# Surrogate-model predictions for possibly hypothetical materials (not first-principles results)

ML-HSE06 with spin–orbit coupling predicts that the HgMgSe (Hg fraction 0.3125)/MgSeTe (Te fraction 0.125) heterojunction, coherently strained to (001)-oriented AlAs (remark: this method failed a lab check) has a conduction band offset Ec(MgSe0.875Te0.125) − Ec(Hg0.3125Mg0.6875Se) of 0.96 eV.
ML-HSE06 with spin–orbit coupling gives In0.1875Ga0.8125As/Al0.125Ga0.875As0.8125Sb0.1875 on GaAs0.875Sb0.125(001) (remark: this method failed a lab check) a conduction band offset Ec(Al0.125Ga0.875As0.8125Sb0.1875) − Ec(In0.1875Ga0.8125As) of 0.29 eV.
ML-HSE06 with spin–orbit coupling predicts that the InGaP (In fraction 0.3125)/AlP heterojunction, coherently strained to (110)-oriented AlP (remark: this method failed a lab check) has a conduction band offset Ec(AlP) − Ec(In0.3125Ga0.6875P) of -0.35 eV.
ML-HSE06 with spin–orbit coupling gives MgS0.9375Se0.0625/CdS on InAs(001) (remark: this method failed a lab check) a conduction band offset Ec(CdS) − Ec(MgS0.9375Se0.0625) of -1.34 eV.
ML-HSE06 with spin–orbit coupling predicts that In0.75Al0.25As0.8125P0.1875/GaAs0.0625Sb0.9375 on InP(001) (remark: this method failed a lab check) has a conduction band offset Ec(GaAs0.0625Sb0.9375) − Ec(In0.75Al0.25As0.8125P0.1875) of 0.57 eV.
ML-HSE06 with spin–orbit coupling predicts that the InGaAs (In fraction 0.125)/InAlP (In fraction 0.25) heterojunction, coherently strained to (001)-oriented In0.125Al0.875As (remark: this method failed a lab check) has a conduction band offset Ec(In0.25Al0.75P) − Ec(In0.125Ga0.875As) of 0.15 eV.
ML-HSE06 with spin–orbit coupling predicts that the CdS/Al0.125Ga0.875As0.625Sb0.375 heterojunction, coherently strained to (001)-oriented InP (remark: this method failed a lab check) has a conduction band offset Ec(Al0.125Ga0.875As0.625Sb0.375) − Ec(CdS) of 0.47 eV.
ML-HSE06 with spin–orbit coupling gives the In0.0625Al0.0625Ga0.875As0.625P0.3125Sb0.0625/InAlP (In fraction 0.5) heterojunction, coherently strained to (001)-oriented GaAs (remark: this method failed a lab check) a conduction band offset Ec(In0.5Al0.5P) − Ec(In0.0625Al0.0625Ga0.875As0.625P0.3125Sb0.0625) of 0.02 eV.
ML-HSE06 with spin–orbit coupling gives the In0.8125Al0.125Ga0.0625As/AlAs heterojunction, coherently strained to (001)-oriented GaAs (remark: this method failed a lab check) a conduction band offset Ec(AlAs) − Ec(In0.8125Al0.125Ga0.0625As) of 0.56 eV.
ML-HSE06 with spin–orbit coupling gives the SiGe (Ge fraction 0.875)/InAlAs (In fraction 0.375) heterojunction, coherently strained to (001)-oriented Si0.5Ge0.5 (remark: this method failed a lab check) a conduction band offset Ec(In0.375Al0.625As) − Ec(Si0.125Ge0.875) of 0.02 eV.
ML-HSE06 with spin–orbit coupling gives the InAsSb (Sb fraction 0.0625)/AlAsP (P fraction 0.125) heterojunction, coherently strained to (001)-oriented InP (remark: this method failed a lab check) a conduction band offset Ec(AlAs0.875P0.125) − Ec(InAs0.9375Sb0.0625) of 0.73 eV.
ML-HSE06 with spin–orbit coupling predicts that the HgMgS (Hg fraction 0.5)/AlGaAs (Al fraction 0.1875) heterojunction, coherently strained to (001)-oriented InP (remark: this method failed a lab check) has a conduction band offset Ec(Al0.1875Ga0.8125As) − Ec(Hg0.5Mg0.5S) of 0.40 eV.
ML-HSE06 with spin–orbit coupling gives the In0.375Ga0.625As0.875Sb0.125/GaAsSb (Sb fraction 0.5625) heterojunction, coherently strained to (110)-oriented GaSb (remark: this method failed a lab check) a conduction band offset Ec(GaAs0.4375Sb0.5625) − Ec(In0.375Ga0.625As0.875Sb0.125) of 0.40 eV.
ML-HSE06 with spin–orbit coupling predicts that the CdSTe (Te fraction 0.375)/ZnTe heterojunction, coherently strained to (001)-oriented GaSb (remark: this method failed a lab check) has a conduction band offset Ec(ZnTe) − Ec(CdS0.625Te0.375) of 1.16 eV.
ML-HSE06 with spin–orbit coupling gives Zn0.1875Cd0.8125S/AlAs0.3125P0.6875 on GaAs(001) (remark: this method failed a lab check) a conduction band offset Ec(AlAs0.3125P0.6875) − Ec(Zn0.1875Cd0.8125S) of 0.46 eV.
ML-HSE06 with spin–orbit coupling gives the AlAs/In0.125Al0.25Ga0.625As heterojunction, coherently strained to (001)-oriented GaAs (remark: this method failed a lab check) a conduction band offset Ec(In0.125Al0.25Ga0.625As) − Ec(AlAs) of 0.00 eV.